Surrogate-model predictions for real and hypothetical materials (not simulated directly):

We ran ML-r²SCAN on CsK3Li3Bi3O9 (space group P3) and found that its effective mass of electrons is 1.13 m₀.